Estimated by a model fitted to DFT

Calculations on Al on the C site complexed with Cl on the C site (AlC–ClC) in 3C-silicon carbide (F-43m) with ML-DFT-HSE06 (remark: shallow levels aren't counted) yield a transition level ε(2+/+) measured from the VBM of 1.79 eV. With ML-estimated DFT-HSE06, we obtain for Be on the Hf site complexed with Li on the Hf site (BeHf–LiHf) in polar orthorhombic hafnia (Pca21) a binding energy of the complex (Be(Hf)^• + Li(Hf)^× ⇌ (Be(Hf)–Li(Hf))^•, positive if bound) of 1.68 eV. With estimated DFT-HSE06, we obtain for a Zr vacancy complexed with a N interstitial (V(Zr)–N(i)) in monoclinic zirconium dioxide a binding energy of the complex (E_F at the CBM, positive if bound) of -0.85 eV.